This document contains no calculations or measurements, only machine-learned estimates of what each named method would give. Some random noise has been added.

For the Fe_i defect placed at the Tl-on-Ge(110) interface (remark: an idealized interface), the best-site segregation energy expected from surrogate r²SCAN is about -1.4 eV.
Modelling the Ag interstitial at the junction of EuSi₂ (ThSi2 type) and Ge(110) (remark: an idealized interface) with surrogate r²SCAN, one finds that the segregation energy (best interface site versus semiconductor bulk, negative values favour pile-up) is about -2.1 eV.
For one Zr atom in an interstitial position at the interface between NbSi₂ and SiGe(001) (remark: an idealized interface), the surrogate r²SCAN interface segregation energy (referenced to the dopant inside the semiconductor, negative if the best interface site attracts it) is -2.4 eV.
Q: What is the surrogate r²SCAN interfacial segregation energy for the N-on-Si substitution at the SiGe(001) face beneath a layer of ZrGe (remark: an idealized interface)? A: -3.2 eV.
Surrogate r²SCAN puts the dopant segregation energy (best interface site relative to the semiconductor interior, negative if the interface is preferred) for S substituting for Si at an interface site in the ScZn₁₂ (relaxed from COD 1527690)/Si(111) stack (remark: an idealized interface) at -1.64 eV.
In surrogate r²SCAN, the segregation energy (final minus initial energy as the dopant leaves the semiconductor interior for the best interface site) associated with a single Al interstitial where Yb₃Si₅ meets SiGe(001) (remark: an idealized interface) is -2.8 eV.
